Rough figures, taken from calculations and perturbed at random

approximate hybrid DFT (HSE06) run on monoclinic HfO2 (P21/c), Sc on Hf's site next to a vacancy of O finished: pairing energy for EF at the CBM (isolated defects minus complex) = -0.42 eV